# Output of a DFT surrogate for real and hypothetical materials (not simulated directly)

When amorphous As38Ge13P49 is calculated with ML-r2SCAN (remark: a learned potential made the glass), the zero-frequency dielectric constant is 13.4.
We ran ML-r2SCAN+rVV10 on Co(0001) [P63/mmc]/WSi2(001) [I4/mmm] (remark: this method failed a lab check) and found that its work of separation is 4.14 J/m².